# Output of a DFT surrogate for known or invented materials

compound	space group	method	energy of formation [eV per atom]
tetragonal MgMn(SeO4)2	I-4m2	ML-r2SCAN+U	-1.40